Neither calculated nor measured, every value below is a machine-learned model's estimate of what the named method would find. Some random noise has been added.

With the surrogate HSE06 functional, the pair binding strength (energy by which the neutral pair lies below its separate neutral constituents) for the nearest-neighbour pair of the Ni_i defect and interstitial Cr in β-Ga2O3 works out to about 1.2 eV.
For a defect pair in HfO2 (Pca21) with substitutional Co on the Hf site next to the Hf vacancy, the pair binding energy (neutral charge states, negative if unbound) at the surrogate HSE06 level of theory is 0.0 eV.
For monolayer MoTe2 containing Si on the Mo sublattice and an extra Na atom on the monolayer as nearest neighbours, the surrogate HSE06 pair binding energy (neutral charge states, negative if unbound) is 1.1 eV.
In the surrogate HSE06 description of a complex of one vanadium atom in an interstitial position and one Cl atom in place of a host N atom at nearest-neighbour separation in cubic BN, the neutral complex binding energy is 1.4 eV.
The surrogate HSE06 value of the pair binding energy (energy of the isolated neutral defects minus that of the neutral pair) for Te substituting for O and one Cd atom in place of a host Zn atom in adjacent positions in the wurtzite ZnO lattice is 0.5 eV.
In the case of the Se_O substitutional defect as a nearest neighbour of interstitial Fe in α-Al2O3, the binding energy (separated minus paired, all defects neutral) from surrogate HSE06 is -0.13 eV.
Estimated defect binding energy (pair and separate parts all uncharged, positive means bound) for a single Hf atom replacing Ce and the Fe_i defect on neighbouring sites in CeO2 (surrogate HSE06): about 1.86 eV.
In this work, the binding energy (cost of moving the two defects far apart, all species neutral) for an extra H atom between lattice sites and Ti at an interstitial site in adjacent positions in the GaP (F-43m) lattice at the surrogate HSE06 level is 1.6 eV.
For Ni occupying one Sr site immediately neighbouring the P-on-O substitution in tetragonal SrTiO3, surrogate HSE06 gives the association energy (energy released on pairing, with all species neutral) as 4.0 eV.
The value we adopt for the surrogate HSE06 pair binding energy (energy of the isolated neutral defects minus that of the neutral pair) of monolayer MoTe2 with the O_Mo substitutional defect sitting right next to the Ca-on-Te substitution is 2.4 eV.
With exchange and correlation described by surrogate HSE06, the pair stabilization energy (energy saved by combining two neutral defects into a neutral complex) for Bi substituting for P directly beside the P monovacancy in zinc-blende InP is about 0.5 eV.
The short answer is that the surrogate HSE06 binding energy (drop in energy from two distant neutral defects to one neutral pair) for GaAs (F-43m) containing B at an interstitial site and Cu at an interstitial site as nearest neighbours is 1.0 eV.
The surrogate HSE06 prediction for the binding energy (separated minus paired, all defects neutral) of a defect pair in polar orthorhombic HfO2 with substitutional F on the O site next to In at a site normally held by Hf is 5.1 eV.
For β-Ga2O3 with interstitial B sitting right next to the Sb-on-Ga substitution, the surrogate HSE06 binding energy (neutral pair relative to its separate neutral parts, positive if bound) is -0.40 eV.
Going by surrogate HSE06, the pair binding energy (energy of the isolated neutral defects minus that of the neutral pair) for Ni at a site normally held by B and one S atom in place of a host N atom on neighbouring sites in BN (P63/mmc) should be 2.9 eV.
